## ZrNCl monolayer contacted by Nb2CS2
ML-r2SCAN+rVV10 results
rigid work of separation: 0.3 J/m^2

## WSi2N4 monolayer contacted by Td-MoTe2
ML-r2SCAN+rVV10 results
rigid work of separation: 0.3 J/m^2

## monolayer WSe2 on Au(110)
ML-r2SCAN+rVV10 results
rigid work of separation: 0.8 J/m^2

## WSSe monolayer (S side down) contacted by In (001)
ML-r2SCAN+rVV10 results
rigid work of separation: 0.4 J/m^2

## ZrS2 monolayer contacted by PdTe2
ML-r2SCAN+rVV10 results
rigid work of separation: 0.3 J/m^2

## PtSe2 monolayer contacted by Co (10-10)
ML-r2SCAN+rVV10 results
rigid work of separation: 1.6 J/m^2

## GaSe monolayer contacted by Sn (100)
ML-r2SCAN+rVV10 results
rigid work of separation: 0.3 J/m^2

## phosphorene monolayer contacted by Ir (111)
ML-r2SCAN+rVV10 results
rigid work of separation: 3.4 J/m^2

## PdSe2 monolayer contacted by Ir (111)
ML-r2SCAN+rVV10 results
rigid work of separation: 2.7 J/m^2

## SnS monolayer contacted by Nb (110)
ML-r2SCAN+rVV10 results
rigid work of separation: 4.5 J/m^2

## PtSe2 monolayer contacted by Tl (0001)
ML-r2SCAN+rVV10 results
rigid work of separation: 0.6 J/m^2

## PbI2 monolayer contacted by Ti (0001)
ML-r2SCAN+rVV10 results
rigid work of separation: 3.1 J/m^2

## monolayer ZrS3 on Ga(010)
ML-r2SCAN+rVV10 results
rigid work of separation: 0.9 J/m^2

## BiOCl monolayer contacted by Ti3C2Cl2
ML-r2SCAN+rVV10 results
rigid work of separation: 0.2 J/m^2

## GaTe monolayer contacted by Cd (10-10)
ML-r2SCAN+rVV10 results
rigid work of separation: 0.3 J/m^2

## α-In2Se3 monolayer (octahedral In down) contacted by Sn (100)
ML-r2SCAN+rVV10 results
rigid work of separation: 0.5 J/m^2

## ZrSe2 monolayer contacted by Zr (0001)
ML-r2SCAN+rVV10 results
rigid work of separation: 2.5 J/m^2

## α-In2Se3 monolayer (octahedral In down) contacted by Au (100)
ML-r2SCAN+rVV10 results
rigid work of separation: 0.8 J/m^2

## h-BN monolayer contacted by ZrSiSe
ML-r2SCAN+rVV10 results
rigid work of separation: 0.3 J/m^2

## WSSe monolayer (S side down) contacted by PtTe
ML-r2SCAN+rVV10 results
rigid work of separation: 0.3 J/m^2

## GaTe monolayer contacted by HfTe2
ML-r2SCAN+rVV10 results
rigid work of separation: 0.2 J/m^2

## SnS2 monolayer contacted by W (110)
ML-r2SCAN+rVV10 results
rigid work of separation: 7.6 J/m^2

## monolayer α-In2Se3 (octahedral In down) on CoSi2(111)
ML-r2SCAN+rVV10 results
rigid work of separation: 1.2 J/m^2

## ZrNCl monolayer contacted by Bi (0001)
ML-r2SCAN+rVV10 results
rigid work of separation: 0.2 J/m^2

## Bi2Se3 monolayer contacted by ZrC (100)
ML-r2SCAN+rVV10 results
rigid work of separation: 0.6 J/m^2

## arsenene monolayer contacted by TaN (110)
ML-r2SCAN+rVV10 results
rigid work of separation: 3.1 J/m^2

## monolayer PdSe2 on TiS2
ML-r2SCAN+rVV10 results
rigid work of separation: 0.3 J/m^2

## Bi2Se3 monolayer contacted by Al (100)
ML-r2SCAN+rVV10 results
rigid work of separation: 0.6 J/m^2

## InSe monolayer contacted by ZrSiS
ML-r2SCAN+rVV10 results
rigid work of separation: 0.3 J/m^2

## Bi2Te3 monolayer contacted by Pd (110)
ML-r2SCAN+rVV10 results
rigid work of separation: 2.6 J/m^2

## PtSe2 monolayer contacted by Au (100)
ML-r2SCAN+rVV10 results
rigid work of separation: 0.9 J/m^2